Estimates, from a fitted model

For each compound: ML-estimated band gap [electron-volts]; ML-estimated atomic volume [Å³/atom]; ML-estimated Debye temperature θ_D [K]; ML-estimated bulk modulus K [GPa]
Eu₂LiS₄Sb: 1.4, 24, 252, 43.9
AsBaLiSe₃: 1.9, 27, 197, 27.8
Fe₀.₆Mg₀.₄I₂: 3.7, 34, 138, 17.5
BrHg₃PSe₄: 2.3, 27, 138, 28.5
Na₀.₆Li₀.₄NbWO₆: 3.5, 11.9, 411, 102
CsLi₀.₃Cu₀.₇P₂Se₈: 1.5, 29, 151, 16.6
BiMgO₅P: 4.0, 12.6, 407, 82
Cd(SbSe2)2: 1.1, 27, 164, 31.9
rhombohedral Bi₂MgSe₄ (space group R3̄m): 0.58, 27, 195, 45.0
Ba2CoK2(SO)2: 1.9, 24, 225, 42.8
Hg₀.₀₃Zn₀.₉₇S: 3.4, 19.9, 329, 76
RbTlSTeO8: 2.8, 15.3, 243, 36.5
Cu₂GeSe₂.₇S₀.₃: 1.0, 21, 254, 66
Cu₀.₃₂Ni₀.₆₈In₂S₄: 1.1, 21, 265, 64
BaLiPSe₄: 2.6, 28, 187, 25.7
AuBr₂.₇₆Cl₀.₂₄: 1.5, 31, 109, 13.1